crystal & space group & method & bulk modulus B [GPa] \\
\hline
CaMn5Sn3 & P6_3/mcm & ML-r²SCAN & 59 \\
LaSc3O6 & Ia-3 & ML-r²SCAN & 160 \\
Pd3Sc2Zn2 & R-3m & ML-r²SCAN & 115 \\
Rh4Sc5Zn & P4/mmm & ML-r²SCAN & 129 \\
Cu2GdLaO7Sr2 & Ima2 & ML-r²SCAN & 125 \\
CaLa2O4 & P4122 & ML-r²SCAN & 104 \\
Ga2N3Si & Pmn2_1 & ML-r²SCAN & 179 \\
Er6In2Mo3N4 & P4/mmm & ML-r²SCAN & 134 \\